Machine-learning estimates, not calculations

estimated HSE06 gives Nb incorporated on the Al sublattice neighboring Be incorporated on the Al sublattice in w-AlN (remark: shallow levels aren't counted) a (1+/0) thermodynamic transition level above the valence band edge of 3.53 eV.